triclinic LiGeSeS in P1 | ML-r2SCAN+rVV10 (remark: without LO-TO splitting) | highest phonon wavenumber at q = 0 (without LO–TO splitting) 411 cm^-1
P-4m2 Ga2AsP(100) [zincblende (110)] grown on P2/c MgWO4(010) | ML-r2SCAN+rVV10 (remark: this method failed a lab check) | separation work 0.45 J/m2
hexagonal ZnFe4Ge2Rh in P6_3/m | ML-PBEsol | K0 176 GPa
a-Ge0.11P0.23Te0.33Se0.33 | ML-r2SCAN with HSE06's shift (remark: a learned potential made the glass; this method failed a lab check) | predicted optical gap E_opt from Tauc extrapolation 0.95 eV